Output of a DFT surrogate for known or invented materials (not simulated directly):

hexagonal CaInGe (P6_3/mmc, hexagonal) by ML-r2SCAN => elastic constant (C44) 27.5 GPa